Surrogate-model predictions for possibly hypothetical materials (not simulated directly)

compound & theory & remark & unrelaxed work of separation [J/m^2] \\
\hline
largely disordered Pt3Sb on a-HfO2, interfacial oxygen 4.5 nm⁻² & ML-r2SCAN meta-GGA & a learned potential made the glass & 2.25 \\
largely disordered La on a-Al2O3 & ML-r2SCAN meta-GGA & a learned potential made the glass & 3.67 \\